Formula	Space group	Method	Effective mass of electrons [m0]
Ba₂BeSb₂	Ibam	ML-r2SCAN+rVV10	0.48